Estimates from a network trained on simulations for possibly hypothetical materials.

We ran ML-r2SCAN meta-GGA on orthorhombic Ba2CdGa2Ir in No. 72 and found that its free-carrier plasma energy without interband screening is 2.5 eV.
We ran ML-r2SCAN meta-GGA on monoclinic Hf4IrPt2W2Zr6 in No. 12 and found that its free-carrier plasma energy without interband screening is 3.1 eV.
We ran ML-r²SCAN+rVV10 on La15CoSb4Te12Se in R-3m and found that its free-carrier plasma energy without interband screening is 1.8 eV.
When tetragonal ordered Zr0.375Ti0.625 in No. 123 is calculated with ML-r2SCAN meta-GGA, the free-carrier plasma energy without interband screening is 3.6 eV.
When tetragonal Al15Cu2La5Pd3 in No. 107 is calculated with ML-r2SCAN meta-GGA, the free-carrier plasma energy without interband screening is 3.7 eV.
When hexagonal CaGe2Pd3 in No. 191 is calculated with ML-r2SCAN meta-GGA, the free-carrier plasma energy without interband screening is 5.0 eV.
We ran ML-r2SCAN meta-GGA on tetragonal CrO4Sn in No. 109 and found that its free-carrier plasma energy without interband screening is 1.0 eV.
When tetragonal Cu3La2MgNi4 in No. 115 is calculated with ML-r2SCAN meta-GGA, the free-carrier plasma energy without interband screening is 3.6 eV.